Estimates, from a fitted model

ML-estimated energy gap [electron volts]
VRb0.56Ag1.44I3O11: 2.4
Cu6PSe5Cl (space group No. 216): 1.7
Zn2Ge0.8Si0.2O4: 4.8
yttrium gallium telluride Y3GaTe6: 0.9
Si0.8P0.2 (space group No. 227): 1.0
BaSr0.85Ca0.15ZnSb2 (space group Cmc21): 0.58
CsSn0.99Pd0.01IBr2: 1.6
Ba2SiTe5: 1.3